Machine-learning estimates, not calculations

We ran ML-HSE06 on the I-on-O substitution paired with substitutional La on the Y site at nearest-neighbour distance in bixbyite Y2O3 and found that its complex binding energy for total charge +4 is 0.03 eV.
We ran ML-HSE06 on P on Ga's site next to S on N's site in wurtzite GaN and found that its binding energy (positive if they attract) (P_Ga(0) + S_N(+1) → P_Ga–S_N(+1)) is 0.91 eV.
We ran ML-HSE06 on a P atom occupying a Si site paired with Ti replacing a Si atom in silicon and found that its complex binding energy, P_Si(+1) + Ti_Si(0) → P_Si–Ti_Si(+1) is 0.31 eV.
We ran ML-predicted HSE06 on one P atom in place of a host Mg atom as a nearest neighbour of Sn occupying one Mg site in rock-salt MgO and found that its energy gain upon P_Mg(+3) + Sn_Mg(+2) → P_Mg–Sn_Mg(+5) is -1.92 eV.
When a single Mo atom replacing Sc paired with Hf at a site normally held by Sc at nearest-neighbour distance in bixbyite Sc2O3 is calculated with surrogate HSE06, the binding energy (positive if they attract) (between neutral defects) is 0.7 eV.
When an extra, interstitial sodium atom beside magnesium at a silicon site in alpha-quartz SiO2 is calculated with surrogate HSE06, the binding energy (positive if they attract) (Mg_Si(+1) + Na_i(+1) → Mg_Si–Na_i(+2)) is 0.1 eV.
When one Fe atom in place of a host Ge atom as a nearest neighbour of Sb at a site normally held by Ge in α-quartz GeO2 in P3121 is calculated with estimated HSE06, the binding energy of the 0 complex is 0.94 eV.
When oxygen replacing nitrogen complexed with interstitial vanadium in h-boron nitride is calculated with estimated HSE, the pair binding energy (isolated defects minus complex) for E_F = E_v + E_g/2 is -0.52 eV.
We ran ML-HSE06 on the nearest-neighbour configuration of the V_O defect and interstitial Ni in wurtzite ZnO and found that its binding energy (positive if they attract) (v_O(0) + Ni_i(0) → v_O–Ni_i(0)) is 0.53 eV.
We ran ML-estimated HSE06 on a single Na interstitial adjacent to Ge substituting for C in cubic diamond (C) and found that its neutral binding energy is -0.12 eV.
When the first-neighbour pair formed by Mn at a site normally held by Ge and the Te_Ge substitutional defect in alpha-Ge is calculated with surrogate HSE06, the binding energy (positive if they attract) (Mn_Ge(-1) + Te_Ge(+2) → Mn_Ge–Te_Ge(+1)) is 1.16 eV.
We ran ML-estimated HSE06 on a F interstitial beside Sn on the Zr site in monoclinic ZrO2 in P21/c and found that its association energy for Sn_Zr(0) + F_i(+1) → Sn_Zr–F_i(+1) is 0.12 eV.
When a complex of Mn occupying one Zr site and Si occupying one Zr site at nearest-neighbour separation in Hf0.5Zr0.5O2 in hafnia's polar orthorhombic form, with Hf and Zr in alternate (001) planes is calculated with surrogate HSE06, the binding energy, neutral complex from neutral partners is 0.36 eV.
When the 1NN complex of one La atom in place of a host Hf atom with substitutional F on the O site in monoclinic HfO2 is calculated with ML-HSE06, the equilibrium binding energy at the conduction band's bottom is 0.54 eV.
When gallium in place of one cadmium atom paired with a Sc_Cd substitution in zinc-blende CdTe is calculated with surrogate HSE06, the binding energy (positive if they attract) (Ga_Cd(+1) + Sc_Cd(+1) → Ga_Cd–Sc_Cd(+2)) is -0.21 eV.
We ran ML-estimated HSE06 on Mg on W's site next to S on Se's site in 2H-WSe2 in P63/mmc and found that its binding energy evaluated at the conduction band's bottom is 0.19 eV.
When Au on C's site next to Pd on C's site in 3C-SiC is calculated with ML-estimated HSE06, the charge-neutral pair binding energy is 1.63 eV.
When the Ni_i defect paired with a single P atom replacing Al at nearest-neighbour distance in θ-Al2O3 is calculated with ML-predicted HSE06, the binding energy for all-neutral constituents is 1.15 eV.
We ran ML-HSE06 on a vacant aluminum site beside tungsten on the aluminum site in rhombohedral perovskite LaAlO3 and found that its complex binding energy for total charge -1 is 1.15 eV.
We ran ML-HSE06 on Zr substituting for Cu with La at a site normally held by Cu as its nearest neighbour in cuprite (Cu2O) and found that its binding energy evaluated at mid-gap is -0.19 eV.
We ran ML-estimated HSE06 on C on Ga's site next to Zr on Ga's site in zinc-blende GaAs and found that its binding energy (attraction positive) for C_Ga(-1) + Zr_Ga(+1) → C_Ga–Zr_Ga(0) is 0.71 eV.
We ran ML-HSE06 on substitutional Sc on the Al sublattice beside a C atom occupying an Al site in w-AlN and found that its binding energy (positive if they attract) (C_Al(+1) + Sc_Al(0) → C_Al–Sc_Al(+1)) is 0.29 eV.
When a complex of Mo occupying one Ga site and a single Zn atom replacing Ga at nearest-neighbour separation in β-Ga2O3 is calculated with estimated HSE06, the energy gain upon Mo_Ga(+3) + Zn_Ga(-1) → Mo_Ga–Zn_Ga(+2) is 1.31 eV.
When chlorine at an oxygen site beside carbon on the oxygen site in bixbyite In2O3 in Ia-3 is calculated with ML-predicted HSE06, the neutral complex dissociation energy is 0.11 eV.